ML-r2SCAN gives GeBiO2Br (Cmcm) a predicted least direct gap with spin-orbit coupling of 2.27 eV.

ML-r2SCAN gives Hg3Mo2O9 (P-1) a Debye temperature of the mean phonon frequency of 630 K.

ML-r2SCAN gives LaPtAu (P63/mmc) a sunlight absorbed by an opaque piece of 47.4 %.

ML-r2SCAN shifted to the HSE06 gap gives Rb2LiLuH6 (P-3m1) an onset of direct absorption at 10 per μm of 4.78 eV.

ML-r2SCAN+rVV10 shifted to the HSE06 gap predicts that InOCl (P21/c) has a Abbe number of 28.5.

ML-r2SCAN+rVV10 predicts that Pb3SnGe4Te8 (Cm) has a hole density of states mass of 0.276 m_e.

ML-r2SCAN gives Ca2SiB19Pt6W3 (P3m1) an absorption of a small sphere in water (700 to 1350 nm) of 5.51 μm²/μm³.

ML-r2SCAN predicts that SrZnOSe (P1) has a longitudinal sound speed of 4.29 km/s.